# Approximate values from a learned model for real and hypothetical materials

- MnCrF7 [C222_1, #20], at T = 300 K: ML-r²SCAN+U lattice thermal conductivity without isotope scattering 2.83 W/m-K
- PbSn3Se4 [Pm]: ML-r²SCAN+rVV10 isotopically pure average lattice thermal conductivity at 300 K (r2SCAN, BTE) 1.26 W/m-K
- Mg3MnFe8O16 [P2_1, #4], at T = 300 K: ML-r²SCAN+U lattice thermal conductivity without isotope scattering 14.7 W/m-K
- RbCu2NbTe4 [Ama2], at 300 K: ML-r2SCAN meta-GGA lattice thermal conductivity without isotope scattering 0.49 W/m-K
- Mg3GeO [Pnma, #62]: ML-r2SCAN meta-GGA isotopically pure average lattice thermal conductivity at 300 K (r2SCAN, BTE) 3.4 W/m-K
- ordered Mg0.5Cd0.5Te [Cmce, #64], at T = 300 K: ML-r2SCAN meta-GGA lattice thermal conductivity without isotope scattering 1.85 W/m-K
- LaMnF6 [Cmcm, #63], at T = 300 K: ML-r²SCAN+U lattice thermal conductivity without isotope scattering 1.91 W/m-K
- TlAcSe2 [Fd-3m, #227], temperature: 300: ML-r²SCAN+rVV10 isotopically pure average lattice thermal conductivity at 300 K (r2SCAN, BTE) 1.09 W/m-K
- La2TmIn3P6O24 [C2/m, #12], at T = 300 K: ML-r2SCAN meta-GGA lattice thermal conductivity without isotope scattering 1.95 W/m-K
- NaNbO3 [R-3, #148]: ML-r2SCAN meta-GGA isotopically pure average lattice thermal conductivity at 300 K (r2SCAN, BTE) 4.9 W/m-K
- RbAlS2 [Fddd, #70], at T = 300 K: ML-r²SCAN+rVV10 lattice thermal conductivity without isotope scattering 1.42 W/m-K
- Ca2Sn [P2_12_12, #18], temperature: 300: ML-r2SCAN meta-GGA isotopically pure average lattice thermal conductivity at 300 K (r2SCAN, BTE) 1.55 W/m-K
- Ba2TcO4 [I4/mmm, #139], at T = 300 K: ML-r2SCAN meta-GGA lattice thermal conductivity without isotope scattering 7.3 W/m-K
- LaYTiFeO6 [P1], at 300 K: ML-r²SCAN+U lattice thermal conductivity without isotope scattering 3.5 W/m-K
- MgGeAu2Se3S [Pna2_1, #33]: ML-r²SCAN+rVV10 isotopically pure average lattice thermal conductivity at 300 K (r2SCAN, BTE) 1.04 W/m-K
- CuInGeTe4 [P2/c, #13], temperature: 300: ML-r²SCAN+rVV10 isotopically pure average lattice thermal conductivity at 300 K (r2SCAN, BTE) 2.18 W/m-K
- Rb2Sb4O11 [C2/m], at 300 K: ML-r2SCAN meta-GGA lattice thermal conductivity without isotope scattering 1.74 W/m-K
- ErSc(BO3)2 [R-3, #148]: ML-r2SCAN meta-GGA isotopically pure average lattice thermal conductivity at 300 K (r2SCAN, BTE) 8.5 W/m-K
- CaDyPO5 [P3_221, #154]: ML-r2SCAN meta-GGA isotopically pure average lattice thermal conductivity at 300 K (r2SCAN, BTE) 1.67 W/m-K
- Cu4HfO4 [P-1, #2]: ML-r2SCAN meta-GGA isotopically pure average lattice thermal conductivity at 300 K (r2SCAN, BTE) 2.15 W/m-K
- MgSiAsP [Cc, #9], temperature: 300: ML-r2SCAN meta-GGA isotopically pure average lattice thermal conductivity at 300 K (r2SCAN, BTE) 18.4 W/m-K
- ZrOSe [P2_13, #198]: ML-r2SCAN meta-GGA isotopically pure average lattice thermal conductivity at 300 K (r2SCAN, BTE) 8.5 W/m-K
- LiMg2AlS4 [P-3], at 300 K: ML-r2SCAN meta-GGA lattice thermal conductivity without isotope scattering 9.3 W/m-K
- MgBeZnTe3 [P3m1, #156]: ML-r²SCAN+rVV10 isotopically pure average lattice thermal conductivity at 300 K (r2SCAN, BTE) 13.3 W/m-K